Surrogate-model predictions

crystal  functional  remark  work of separation per unit area [J m⁻²]
RuAl(111) (Pm-3m) with a CrB4(001) (Pnnm) overlayer  ML-estimated r2SCAN+rVV10  -  4.41
Pd4S(100) (P-42_1c) with a LaRh(001) (Cmcm) overlayer  ML-estimated r2SCAN+rVV10  -  3.22
TaRu(110) (P4/mmm) with an Ir(111) (Fm-3m) overlayer  ML-estimated r2SCAN+rVV10  -  6.11
RbI(100) (Fm-3m) with a MoGe2(101) (Pnma) overlayer  ML-estimated r2SCAN+rVV10  this method failed a lab check: work of separation  0.63
P4/nmm PbBrF(001) on I41/amd BaCu2O2(001)  ML-estimated r2SCAN+rVV10  -  0.48
Ca4As2O(001) (I4/mmm) with a WSi2(001) (I4/mmm) overlayer  ML-estimated r2SCAN+rVV10  this method failed a lab check: work of separation  1.22
ScTe(10-10) (P6_3/mmc) with a Co2B(110) (I4/mcm) overlayer  ML-estimated r2SCAN+rVV10  -  2.5
MgPd(110) (Pm-3m) with a LaRh2(110) (Fd-3m) overlayer  ML-estimated r2SCAN+rVV10  -  2.61
P-3m1 CaMg2N2(0001) on R-3m B6P(0001)  ML-estimated r2SCAN+rVV10  -  1.95
P-3m1 ZrSe2(0001) on I-42d CuInS2(101)  ML-estimated r2SCAN+rVV10  -  0.25
I4/m Nb4N5(100) on I41/a SrAu2O4(112)  ML-estimated r2SCAN+rVV10  this method failed a lab check: work of separation  4.35
Ia-3 Pr2O3(110) on Pnma YFeO3(001)  ML-estimated r2SCAN+rVV10  -  1.83